Output of a DFT surrogate.

## amorphous Si97Ta3 oxynitride with 5% N
ML-r2SCAN meta-GGA results
remark: a learned potential made the glass
formation energy: -2.8 eV per atom

## Tl2Ti2O5 (P21/m)
ML-r²SCAN+U and HSE06 results
optical dielectric constant: 5.0